Neural-network predictions for real and hypothetical materials.

ML-r²SCAN+U run on orthorhombic BaTlF₅ (space group P2₁2₁2₁, #19) finished: elastic shear modulus = 22.2 GPa
ML-r2SCAN meta-GGA run on Cr3WAl2C2 (space group P3m1) finished: elastic shear modulus = 128 GPa
ML-r²SCAN+U run on monoclinic Cu₉Mg₈Fe₃Sb₄O₂₇ (space group Cm, #8) finished: elastic shear modulus = 51 GPa
ML-r2SCAN meta-GGA run on orthorhombic SrScCu₁₀ (space group Pmmm, #47) finished: elastic shear modulus = 42.6 GPa
ML-r2SCAN meta-GGA run on LaMg2VN4 (space group I-42m) finished: elastic shear modulus = 55 GPa
ML-r²SCAN+rVV10 run on Ba3Sc2P4 (space group P212121) finished: elastic shear modulus = 22.4 GPa
ML-r2SCAN meta-GGA run on hexagonal KLi₄Ti₆B₁₈ (space group P6/mmm, #191) finished: elastic shear modulus = 76 GPa
ML-DFT (PBEsol) run on tetragonal Hf₅Ge₃ (space group I4/mcm, #140) finished: elastic shear modulus = 73 GPa